These notes report only estimates from a machine-learned model of what the named methods would give, not calculations or measurements. Some random noise has been added.

For a single Au interstitial and Zn on the B sublattice on neighbouring sites in BN (P63/mmc), we find the estimated HSE06 pair binding energy (energy of the isolated neutral defects minus that of the neutral pair) to be 3.0 eV.
Using estimated HSE06, we find that the pairing energy (isolated neutral defects minus neutral pair, positive if bound) for substitutional O on the N site and the Na interstitial on neighbouring sites in AlN (P63mc) is 1.2 eV.
Estimated HSE06 complex binding energy (sum of the two neutral formation energies minus that of the neutral pair) for the Sc_i defect and the Mn_i defect side by side in AlN: 1.3 eV.
What does estimated HSE06 give for the neutral binding energy (referenced to the two isolated neutral defects, positive if pairing is favoured) of a vacancy left by a missing S atom next to Re occupying one Mo site in bulk 2H-MoS2? 0.9 eV.
